Machine-learning estimates, not calculations

tetragonal tetrapalladium sulfide (100) on tetragonal tin monoxide (001) by surrogate r²SCAN+rVV10 (remark: this method failed a lab check: work of separation) => work of separation 2.02 J/m²
Pm-3m Pd3Sn(100) on Fd-3m ZrW2(100) by surrogate r²SCAN+rVV10 => work of separation 5.12 J/m²
hexagonal scandium diboride (11-20) on tetragonal indium(001) by surrogate r²SCAN+rVV10 => work of separation 2.01 J/m²
orthorhombic nickel monoboride (010) on rhombohedral nickel subsulfide (10-11) by surrogate r²SCAN+rVV10 => work of separation 1.96 J/m²
cubic lanthanum bismuthide (100) on titanium disilicide (021) (Cmcm) by surrogate r²SCAN+rVV10 => work of separation 1.3 J/m²
cubic lanthanum(100) on cubic zirconia(110) by surrogate r²SCAN+rVV10 (remark: this method failed a lab check: work of separation) => work of separation 1.68 J/m²
cubic strontium zirconate (100) on orthorhombic iron diarsenide (101) by surrogate r²SCAN+rVV10 => work of separation 1.3 J/m²
film of bismuth(0001) on sodium tantalate (010) (orthorhombic perovskite type) by surrogate r²SCAN+rVV10 (remark: this method failed a lab check: a work of adhesion's change between two substrates) => work of separation 0.33 J/m²
hexagonal Hf5Ge3(10-11) on orthorhombic dysprosium chloride (010) by surrogate r²SCAN+rVV10 (remark: this method failed a lab check: work of separation) => work of separation 1.23 J/m²
I41md NbAs(001) on C2221 Y3TaO7(010) by surrogate r²SCAN+rVV10 (remark: this method failed a lab check: work of separation) => work of separation 1.6 J/m²
orthorhombic InGaN2(010) [wurtzite (10-10)] on hexagonal aluminum nitride (11-20) by surrogate r²SCAN+rVV10 => work of separation 2.1 J/m²
orthorhombic dinickel silicide (100) on cubic lead(111) by surrogate r²SCAN+rVV10 => work of separation 2.26 J/m²
hexagonal Ta2GaC(0001) on tetragonal strontium molybdate (001) by surrogate r²SCAN+rVV10 (remark: this method failed a lab check: work of separation) => work of separation 1.84 J/m²
I4/mmm NbGa3(112) on F-43m AlP(110) by surrogate r²SCAN+rVV10 (remark: this method failed a lab check: work of separation) => work of separation 1.52 J/m²
hexagonal thallium(0001) on hexagonal tantalum diboride (10-11) by surrogate r²SCAN+rVV10 => work of separation 1.24 J/m²
cubic strontium sulfide (100) on orthorhombic indium oxyfluoride (011) by surrogate r²SCAN+rVV10 => work of separation 0.8 J/m²
tetragonal tin(110) on orthorhombic PdP2O6(010) by surrogate r²SCAN+rVV10 (remark: this method failed a lab check: work of separation) => work of separation 0.68 J/m²
Immm K2PtS2(011) on P42/nmc HfO2(001) by surrogate r²SCAN+rVV10 => work of separation 0.48 J/m²
tetragonal tin(100) on orthorhombic CsCuO(110) by surrogate r²SCAN+rVV10 (remark: this method failed a lab check: work of separation) => work of separation 0.37 J/m²
Fm-3m YB12(100) on Pm-3m HoHg(110) by surrogate r²SCAN+rVV10 => work of separation 2.88 J/m²
Fm-3m Ca(111) on Im-3m Nb(100) by surrogate r²SCAN+rVV10 => work of separation 1.88 J/m²
cubic magnesium stannide (110) on rhombohedral thallium bismuth telluride (10-14) by surrogate r²SCAN+rVV10 => work of separation 0.92 J/m²
hexagonal NbAu2(11-20) on hexagonal molybdenum mononitride (10-10) by surrogate r²SCAN+rVV10 => work of separation 3.39 J/m²
cubic Co2MnSi(111) on trigonal Ti3O(0001) by surrogate r²SCAN+rVV10 => work of separation 4.82 J/m²
cubic HoMg(100) on cubic ZrMo2(100) by surrogate r²SCAN+rVV10 => work of separation 3.53 J/m²
hexagonal magnesium(0001) on rhombohedral HgIn(10-14) by surrogate r²SCAN+rVV10 => work of separation 1.31 J/m²
tetragonal MnIr(110) on cubic gallium arsenide (111)B by surrogate r²SCAN+rVV10 (remark: this method failed a lab check: work of separation) => work of separation 2.64 J/m²
P6/mmm CoSn(10-10) on Im-3m Ta(110) by surrogate r²SCAN+rVV10 => work of separation 3.81 J/m²
film of AgMg(110) on Zr-ended zirconium tin carbide (0001) (211 MAX type) by surrogate r²SCAN+rVV10 (remark: this method has passed no lab check, and failed one on pairs that react) => work of separation 2.72 J/m²
P63/mmc Hf3Al3C5(0001) on I4/mcm BaTe2(100) by surrogate r²SCAN+rVV10 (remark: this method failed a lab check: work of separation) => work of separation 1.96 J/m²
cubic calcium(100) on cubic gallium arsenide (110) by surrogate r²SCAN+rVV10 (remark: this method failed a lab check: work of separation) => work of separation 1.79 J/m²
P-62m TaN(10-10) on P63/mmc NbSe2(0001) by surrogate r²SCAN+rVV10 => work of separation 2.25 J/m²